Machine-learning estimates, not calculations

Crystal & Method & Ideal work of separation [J/m^2] \\
\hline
Pnma SrHfO3(010) on Fm-3m CsH(100) & ML-r2SCAN+rVV10 & 0.67 \\
CaCd2P2(10-11) [P-3m1] on top of La2O2Se(01-11) [P-3m1] & ML-r2SCAN+rVV10 & 1.16 \\